Surrogate-model predictions

Within ML-r²SCAN+rVV10, a hexagonal NbN(101̄0)/PaAs(100) junction is found to have a work of interfacial separation of 2.22 J/m^2.

a PdCoO₂(011̄2)/Zn₂SnO₄(010) [spinel (110)] junction was studied in ML-r²SCAN+rVV10 (remark: this method failed a lab check: work of separation), where its work of interfacial separation equals 1.68 J/m^2.

a RuSi(100)/KPrTe₂(101̄4) junction was studied in ML-r²SCAN+rVV10, where its work of interfacial separation equals 1.43 J/m^2.

Within ML-r²SCAN+rVV10, a ZrTe(112̄0)/Cu₂GeTe₃(010) junction is found to have a work of interfacial separation of 1.01 J/m^2.

Within ML-r²SCAN+rVV10, a NdZn(100)/NaScO₂(101̄4) junction (remark: this method failed a lab check: work of separation) is found to have a work of interfacial separation of 0.9 J/m^2.

Within ML-r²SCAN+rVV10, Be(0001) on TiSi2(111) (C54 structure) (remark: this method has passed no lab check, and failed one on pairs that react) is found to have a work of separation (WoS) of 1.94 J/m^2.

Within ML-r²SCAN+rVV10, a Co₂FeAl(100)/FePt(101) junction is found to have a work of interfacial separation of 4.1 J/m^2.

Within ML-r²SCAN+rVV10, a Sb(0001)/ZnPdF₆(011̄2) junction (remark: this method failed a lab check: work of separation) is found to have a work of interfacial separation of 0.87 J/m^2.

an Ag₃Sn(001)/Cu₂CdSiS₄(110) junction was studied in ML-r²SCAN+rVV10 (remark: this method failed a lab check: work of separation), where its work of interfacial separation equals 0.63 J/m^2.

Within ML-r²SCAN+rVV10, Pm-3m TaIr3(111) on Fm-3m Al(100) is found to have a work of interfacial separation of 4.62 J/m^2.

Within ML-r²SCAN+rVV10, P63/mmc Zn(0001) on I4/mmm Sr2ZnN2(001) (remark: this method failed a lab check: work of separation) is found to have a work of interfacial separation of 0.97 J/m^2.

a CoSn₂(101)/Ti₄O₅(101) junction was studied in ML-r²SCAN+rVV10, where its work of interfacial separation equals 2.58 J/m^2.

a Cr₂AlC(101̄0)/AlInAs₂(100) [zincblende (110)] junction was studied in ML-r²SCAN+rVV10 (remark: this method failed a lab check: work of separation), where its work of interfacial separation equals 1.17 J/m^2.

a Na₂O(111)/BeS(110) junction was studied in ML-r²SCAN+rVV10, where its work of interfacial separation equals 0.3 J/m^2.

Within ML-r²SCAN+rVV10, I4/mcm Ir3Si(101) on Fm-3m NdTe(100) is found to have a work of interfacial separation of 2.66 J/m^2.

Pm-3m NdCd(100) on P21/c ZnAs2(100) was studied in ML-r²SCAN+rVV10 (remark: this method failed a lab check: work of separation), where its work of interfacial separation equals 2.33 J/m^2.

an Ag₃Sn(100)/CuSe₂(001) junction was studied in ML-r²SCAN+rVV10, where its work of interfacial separation equals 1.15 J/m^2.

a Mo₅Ge₃(101)/Ir(111) junction was studied in ML-r²SCAN+rVV10, where its work of interfacial separation equals 4.55 J/m^2.

Within ML-r²SCAN+rVV10, an orthorhombic CsPbBr₃(010)/LaOF(001) junction is found to have a work of interfacial separation of 0.72 J/m^2.

a PdCu₃(100)/Cu₂ZnSnS₄(001) junction was studied in ML-r²SCAN+rVV10 (remark: this method failed a lab check: work of separation), where its work of interfacial separation equals 1.73 J/m^2.

Within ML-r²SCAN+rVV10, a MoP(101̄0)/TaSe₃(101̄) junction is found to have a work of interfacial separation of 0.32 J/m^2.

a LiGa(100)/Ni₃P(100) junction was studied in ML-r²SCAN+rVV10, where its work of interfacial separation equals 2.92 J/m^2.

a Cu₂ZnGeSe₄(001)/cubic GeTe(110) junction was studied in ML-r²SCAN+rVV10, where its work of interfacial separation equals 0.48 J/m^2.

Ag(001) bonded to Si-terminated W₅Si₃(110) was studied in ML-r²SCAN+rVV10 (remark: this method has passed no lab check, and failed one on pairs that react), where its work of separation (WoS) equals 2.02 J/m^2.

Within ML-r²SCAN+rVV10, Pm-3m Sc3InN(110) on Fm-3m Pb(110) is found to have a work of interfacial separation of 1.69 J/m^2.

Within ML-r²SCAN+rVV10, a ZrC(100)/ZrTe(101̄0) junction is found to have a work of interfacial separation of 0.56 J/m^2.

R-3m Sr3V2O8(0001) on P21 Te2O5(10-1) was studied in ML-r²SCAN+rVV10, where its work of interfacial separation equals 0.71 J/m^2.

a CaAgAs(101̄0)/rhombohedral MoS₂(0001) junction was studied in ML-r²SCAN+rVV10, where its work of interfacial separation equals 0.65 J/m^2.

Within ML-r²SCAN+rVV10, W(110) bonded to MgTiO₃(0001) (remark: this method failed a lab check: a work of adhesion's change between two substrates) is found to have a work of separation (WoS) of 1.37 J/m^2.

a TiW(110) [bcc (110)]/PdHg(101) junction was studied in ML-r²SCAN+rVV10, where its work of interfacial separation equals 3.54 J/m^2.

Within ML-r²SCAN+rVV10, a TiS₃(101̄)/CuCl(110) junction is found to have a work of interfacial separation of 0.3 J/m^2.

Zr(0001) bonded to IrO₂(101) was studied in ML-r²SCAN+rVV10 (remark: this method has passed no lab check, and failed one on pairs that react), where its work of separation (WoS) equals 6.42 J/m^2.